# Learned estimates of DFT results (not calculations)

With ML-r2SCAN+rVV10 with HSE06 band edges, we obtain for a PbSe(100) (Fm-3m)/Rb2PtS2(011) (Immm) junction, coincidence cell 2 a valence-band edge of PbSe above that of Rb2PtS2 of 0.25 eV.

With ML-r2SCAN+rVV10 with HSE06 band edges, we obtain for Fm-3m MgS(100) on Cmcm MgTi2O5(001), fit 2 a valence-band edge of MgS above that of MgTi2O5 of 1.80 eV.

Calculations on a BiOI(001) (P4/nmm)/LaCuOSe(100) (P4/nmm) junction with ML-r2SCAN+rVV10 with HSE06 band edges yield a valence-band edge of BiOI above that of LaCuOSe of -2.13 eV.

Calculations on a CuBS2(110) (I-42d)/Si(100) (Fd-3m) junction, coincidence cell 2 with ML-r2SCAN+rVV10 with HSE06 band edges yield a valence-band edge of CuBS2 above that of Si of -0.83 eV.

Calculations on an AlP(110) (F-43m)/ZrO2(110) (Fm-3m) junction with ML-r2SCAN+rVV10 with HSE06 band edges yield a valence-band edge of AlP above that of ZrO2 of 2.94 eV.

With ML-r2SCAN+rVV10 with HSE06 band edges, we obtain for a Sc2Si2O7(110) (C2/m)/LiNbO3(11-20) (R3c) junction a valence-band edge of Sc2Si2O7 above that of LiNbO3 of 0.08 eV.

With ML-r2SCAN+rVV10 with HSE06 band edges, we obtain for P-3m1 MgAl2C2(10-11) on Pm-3m BaSnO3(110) a valence-band edge of MgAl2C2 above that of BaSnO3 of 2.88 eV.

With ML-r2SCAN+rVV10 with HSE06 band edges, we obtain for a BaZnF4(010) (Cmc21)/ZnP2(001) (P43212) junction a valence-band edge of BaZnF4 above that of ZnP2 of -4.44 eV.

With ML-r2SCAN+rVV10 with HSE06 band edges, we obtain for a Ge(100) (Fd-3m)/CuInSe2(110) (I-42d) junction a valence-band edge of Ge above that of CuInSe2 of 0.79 eV.

Calculations on a Na2S(110) (Fm-3m)/BiGaO3(001) (Pcca) junction with ML-r2SCAN+rVV10 with HSE06 band edges yield a valence-band edge of Na2S above that of BiGaO3 of 0.23 eV.

With ML-r2SCAN+rVV10 with HSE06 band edges, we obtain for a SnO(001) (P4/nmm)/TeO3(01-12) (R-3c) junction a valence-band edge of SnO above that of TeO3 of 2.77 eV.

Calculations on F-43m GaSb(110) on Pnnm FeSe2(010) with ML-r2SCAN+rVV10 with HSE06 band edges yield a valence-band edge of GaSb above that of FeSe2 of 0.52 eV.